None of the values below was calculated or measured; each is a machine-learned estimate of what the named method would yield. Some random noise has been added.

With exchange and correlation described by ML-estimated r2SCAN, the relaxed interfacial work of separation for an overlayer of Ni(001) on HfO2(001) (baddeleyite structure) with P impurities at 1.1e15 cm⁻² at the buried interface (remark: not checked against measurements) is about 0.5 J/m².
The ML-estimated r2SCAN data give the relaxed separation work for In(101) on LaGaO3(120) (orthorhombic perovskite structure) with a sheet density of 3.4e14 F atoms per cm² between them (remark: not checked against measurements) as 0.8 J/m2.
The ML-estimated r2SCAN prediction for the work of separation (relaxed, with the impurity staying on whichever surface gives the lower energy) of Au(111) on BaSO4(100) (baryte structure) with C impurities at 3.5e14 cm⁻² trapped beneath the film (remark: not checked against measurements) is 0.05 J/m².
In ML-estimated r2SCAN, the film-substrate work of separation (including relaxation, with the impurity remaining on the surface where it is more stable) associated with the RuAl(110)/rhenium diboride-type ReB2(11-20) interface after the addition of 4.0 atoms/nm² of C (remark: not checked against measurements) is about 4.2 J/m2.
For a system consisting of the Cu(001)/Fe2P-type Pd2Si(11-21) interface after the addition of Cl at 0.94 monolayer coverage (remark: not checked against measurements), the ML-estimated r2SCAN relaxed work of separation (impurity left on the energetically preferred surface) is about 1.79 J/m².
The entry for the interface between CuAu(101) and MoO2(-101) (tugarinovite structure) containing 8.3e14 atoms/cm² of Ti (remark: this method has passed no lab check, and failed one on pairs that react) records the ML-estimated r2SCAN+rVV10 relaxed work of separation (impurity left on the energetically preferred surface) as 1.7 J/m².
Property: relaxed work of adhesion; system: the Ta(110)/Al2O3(100) (β-gallia structure) stack with 1.1e15 atoms/cm² of F between the layers (remark: not checked against measurements); ML-estimated r2SCAN value: 0.1 J/m2.
In the case of the Ru(0001)/C-ended W2C(110) (ζ-Fe2N structure) interface with a sheet density of 3.3e14 B atoms per cm² (remark: not checked against measurements), the work of separation (relaxed, with the impurity staying on whichever surface gives the lower energy) from ML-estimated r2SCAN is 3.5 J/m².
Within ML-estimated r2SCAN, the work of adhesion (energy per area to part the interface into relaxed surfaces, leaving the impurity where the energy is lower) for the CuPd(110)-on-YVO4(100) (zircon structure) interface carrying S at an areal density of 11.2 nm^-2 (remark: not checked against measurements) comes to about 0.00 J/m².
Checked the ML-estimated r2SCAN+rVV10 impurity-modified work of separation for Sb(0001) on rock salt-type NaCl(001) with S at 1.71 monolayer coverage between them (remark: this method failed a lab check: a work of adhesion's change between two substrates) and got 0.3 J/m².
The value we adopt for the ML-estimated r2SCAN+rVV10 separation energy per unit area (after relaxation, impurity kept on the side that minimizes the energy) of the Sn(100)/HfGeO4(001) (scheelite structure) junction incorporating 1.10 ML of Ti (remark: this method failed a lab check: a work of adhesion's change between two substrates) is 2.6 J/m2.
